These calculated values have been blurred a little, so none is exact

formula & case & theory & result \\
\hline
zinc-blende InP & nearest-neighbour pair of one C atom in place of a host P atom and Sn on the In sublattice & approximate HSE06 & binding energy (positive if they attract) (C_P(-1) + Sn_In(+1) → C_P–Sn_In(0)) 0.37 eV \\
silicon & first-neighbour pair formed by the Co interstitial and Ge substituting for Si & approximate HSE06 & charge-neutral pair binding energy 0.12 eV \\